Surrogate-model predictions

compound	method	remark	interfacial work of separation [J m-2]
P4/mmm NbRu(101) on R-3m CsICl2(10-11)	estimated r²SCAN+rVV10	this method failed a lab check: work of separation	2.32
V2C (110)/Al3Sc (111) interface	estimated r²SCAN+rVV10	this method has passed no lab check, and failed one on pairs that react	3.27